Compound; Space group; Theory; Birefringence at 589 nm
CsKNa2Li12Ge4O16; I4/m; ML-r2SCAN shifted to the HSE06 gap; 0.007